At the ML-r2SCAN+rVV10 with HSE06 band edges level, the orthorhombic BaTiO3(100)/BiOBr(001) heterointerface shows a VBO (BaTiO3 relative to BiOBr) of 1.40 eV.
At the ML-HSE06 level, Fe on Mo's site in MoS2 (P63/mmc) (remark: further charges may be stable) shows an acceptor ionization energy (0/−) of 0.53 eV.
According to ML-r2SCAN+rVV10, a dilute Sr solute in Bi (C2/m) has a solution energy relative to the elemental solute of -1.65 eV.
At the ML-r2SCAN+rVV10 level, amorphous (Al2O3)0.72(Ga2O3)0.15(SnO2)0.131 (remark: a learned potential made the glass) shows a formation energy relative to the pure elements of -2.88 eV/atom.
At the ML-r2SCAN level, Rb2NbO2F3 (Pnma, #62) shows a bulk modulus B0 of 38.6 GPa.
According to ML-r2SCANh, PbAl4Si5S18 (Pm) has a predicted energy gap of 1.98 eV.
According to ML-HSE06+SOC, a ZnSeTe (Te content 31.25%)/Si0.28125Ge0.59375Sn0.125 heterostructure, pseudomorphic on GaAs(001) (remark: this method failed a lab check) has a VBO (ZnSe0.6875Te0.3125 relative to Si0.28125Ge0.59375Sn0.125) of -0.97 eV.
According to ML-r2SCAN, MnBF4 (P21/c, #14) has a predicted energy gap of 3.00 eV.
According to ML-r2SCAN, Sr2PoO4 (I41/a, #88) has a bulk modulus B0 of 93 GPa.
According to ML-r2SCAN+rVV10, bilayer CoS (remark: this method failed a lab check) has a separation work of 0.412 J m-2.
At the ML-r2SCAN level, a neutral S monovacancy in La2Ge2S7 (P43212, #96) (S-rich regime) shows a defect formation energy of 1.33 eV.
According to ML-r2SCAN, Ac2GeH3 (Cmcm, #63) has a bulk modulus B0 of 55 GPa.
According to ML-r2SCAN, amorphous Pd5Ge17Te21S57 (remark: a learned potential made the glass) has a static dielectric constant of 10.4.
At the ML-r2SCAN level, scandium germanide (ScGe2) (Fd-3m, #227) shows an unscreened plasma frequency ωp from the r²SCAN functional of 5.70 eV.
At the ML-r2SCAN level, Sc2Al2V3Si5C (R3m, #160) shows a formation energy of -0.55 eV/atom.
According to ML-r2SCAN, a dilute solid solution of nickel in fcc Ga has a solution energy relative to the elemental solute of -0.33 eV.
According to ML-r2SCAN, Hf12CuSn2Rh15 intermetallic (R-3, #148) has a modulus of rigidity (G) of 41.5 GPa.
At the ML-HSE06 level, lanthanum molybdenum oxide (La2Mo2O9) (P1, #1) shows a high-frequency relative permittivity of 4.14.
According to ML-r2SCAN, amorphous (Al2O3)0.6(MgO)0.224(SiO2)0.176 (remark: a learned potential made the glass) has an energy of formation (E_form) of -3.07 eV/atom.
According to ML-r2SCAN, quasi-harmonic to first order, Mg8Cu12NiRh3 intermetallic (R-3m, #166) has an average linear CTE at 300 K (r2SCAN) of 14.0 ×10⁻⁶ K⁻¹.
According to ML-r2SCAN+rVV10 with HSE06 band edges, P3221 SiO2(10-10) on Pnna BiNbO4(010) has a VBO (SiO2 relative to BiNbO4) of -1.55 eV.
At the ML-r2SCAN level, amorphous (SiO2)0.783(Al2O3)0.058(TiO2)0.095(MgO)0.063 (remark: a learned potential made the glass) shows an energy of formation (E_form) of -2.95 eV/atom.
At the ML-HSE06 level, CsSiP (P-3m1) shows a predicted energy gap of 0.79 eV.
According to ML-r2SCAN, crystalline Ti3HfN4 on amorphous Al2O3 (remark: a learned potential made the glass; this method failed a lab check) has an effective metal work function of 3.27 eV.